ML-r2SCAN+rVV10 predicts that a Pnma BaI2(101)/Pm-3m MgPd(110) stack (remark: this method failed a lab check) has a work of separation of 0.7 J/m².
ML-r2SCAN+rVV10 gives a P-3m1 MgBr2(0001)/P63mc CdS(0001)A stack (remark: this method failed a lab check) a work of separation of 0.2 J/m².
ML-r2SCAN+rVV10 predicts that a P-3m1 CaZn2As2(10-11)/P-3m1 CaI2(0001) stack (remark: this method failed a lab check) has a work of separation of 0.2 J/m².
ML-r2SCAN+rVV10 predicts that Fm-3m Fe3Al(111) on P63/mmc InSe(0001) (remark: this method failed a lab check) has a work of separation of 1.7 J/m².
ML-r2SCAN+rVV10 predicts that a C2/m Ni3Sn4(20-1)/I-42m Cu2ZnSiTe4(110) stack, lattice match 3 (remark: this method failed a lab check) has a work of separation of 1.1 J/m².
ML-r2SCAN+rVV10 predicts that a Fm-3m HoS(100)/Fd-3m La2Zr2O7(110) stack (remark: this method failed a lab check) has a work of separation of 0.8 J/m².
ML-r2SCAN+rVV10 predicts that a Pnma Na2S5(110)/P42/mnm MgTa2O6(101) stack (remark: this method failed a lab check) has a work of separation of 0.6 J/m².
ML-r2SCAN+rVV10 predicts that a Pm-3n W(110)/R-3c LaAlO3(01-12) stack, lattice match 3 (remark: this method failed a lab check) has a work of separation of 2.3 J/m².
ML-r2SCAN+rVV10 predicts that Cmcm ScGe(111) on Fm-3m TiN(100) (remark: this method failed a lab check) has a work of separation of 1.3 J/m².
ML-r2SCAN+rVV10 gives a P-6m2 MoP(10-11)/P63/mmc Ru(0001) stack (remark: this method failed a lab check) a work of separation of 4.7 J/m².
ML-r2SCAN+rVV10 predicts that Cmcm Pd3S(001) on F-43m GaAs(110) (remark: this method failed a lab check) has a work of separation of 1.7 J/m².
ML-r2SCAN+rVV10 predicts that a Cmc21 Gd3GaO6(110)/6H SiC(10-10) stack (remark: this method failed a lab check) has a work of separation of 2.4 J/m².
ML-r2SCAN+rVV10 predicts that a F-43m ZnTe(110)/P63/mmc Co(0001) stack (remark: this method failed a lab check) has a work of separation of 1.7 J/m².
ML-r2SCAN+rVV10 gives a P63mc CdSe(10-10)/Fd-3m YPt2(110) stack (remark: this method failed a lab check) a work of separation of 1.7 J/m².
ML-r2SCAN+rVV10 predicts that a Cmcm KCuO2(010)/P63mc Ru7B3(10-10) stack, lattice match 2 (remark: this method failed a lab check) has a work of separation of 1.9 J/m².
ML-r2SCAN+rVV10 gives a P42/mnm IrO2(100)/Ia-3 Sc2O3(100) stack (remark: this method failed a lab check) a work of separation of 1.7 J/m².
ML-r2SCAN+rVV10 predicts that P63/mmc MnTe(0001) on P-4m2 AlGaAs2(100) [zincblende (110)] (remark: this method failed a lab check) has a work of separation of 0.6 J/m².
ML-r2SCAN+rVV10 gives a Pnma BaCO3(001)/Pmc21 AlInN2(010) [wurtzite (10-10)] stack (remark: this method failed a lab check) a work of separation of 1.0 J/m².
ML-r2SCAN+rVV10 predicts that a Cmc21 Ca3Ti2O7(110)/C2/c Nb2O5(100) stack (remark: this method failed a lab check) has a work of separation of 1.6 J/m².
ML-r2SCAN+rVV10 gives Pm-3m BaNbO3(110) on Fd-3m ZnGa2O4(100) (remark: this method failed a lab check) a work of separation of 3.0 J/m².
ML-r2SCAN+rVV10 gives C2/m Gd3BiO3(100) on P-4m2 AlGaAs2(001) [zincblende (100)] (remark: this method failed a lab check) a work of separation of 1.1 J/m².
ML-r2SCAN+rVV10 gives a R-3c AlF3(10-11)/C2/c Nb2O5(100) stack (remark: this method failed a lab check) a work of separation of 1.2 J/m².
ML-r2SCAN+rVV10 gives a P63/mmc C(0001)/Amm2 BaTiO3(100) stack (remark: this method failed a lab check) a work of separation of 0.4 J/m².
ML-r2SCAN+rVV10 predicts that a Pnma GdScO3(100)/Pm-3m CsPbCl3(110) stack (remark: this method failed a lab check) has a work of separation of 0.9 J/m².
ML-r2SCAN+rVV10 gives I4/mcm Ta2Ni(110) on Pnma SrY2O4(001) (remark: this method failed a lab check) a work of separation of 2.2 J/m².
ML-r2SCAN+rVV10 gives P21/m MoTe2(001) on I4/mcm Fe2B(001), fit 3 (remark: this method failed a lab check) a work of separation of 1.3 J/m².
ML-r2SCAN+rVV10 predicts that Pm-3m PdCu3(110) on Cmcm BaZnOS(010) (remark: this method failed a lab check) has a work of separation of 1.2 J/m².
ML-r2SCAN+rVV10 gives a P63/mmc AlTi4N3(0001)/P-3m1 La2O3(0001) stack (remark: this method failed a lab check) a work of separation of 2.2 J/m².
ML-r2SCAN+rVV10 predicts that Pm-3m TmTl(111) on P63/mmc Zr(0001) (remark: this method failed a lab check) has a work of separation of 2.6 J/m².
ML-r2SCAN+rVV10 predicts that a Pnma Ru2Si(100)/Pnma SrHfO3(010) stack (remark: this method failed a lab check) has a work of separation of 2.1 J/m².
ML-r2SCAN+rVV10 predicts that a P63/mmc Pr(0001)/I-42d CuAlSe2(101) stack (remark: this method failed a lab check) has a work of separation of 1.9 J/m².
ML-r2SCAN+rVV10 predicts that P63/mmc CrSb(10-11) on Fm-3m ScAs(100) (remark: this method failed a lab check) has a work of separation of 1.6 J/m².